Estimated by a model fitted to DFT

With surrogate r²SCAN+rVV10, we obtain for InNbO4(110) (P2/c)/TeO2(110) (P41212) a work of separation (WoS) of 0.98 J/m².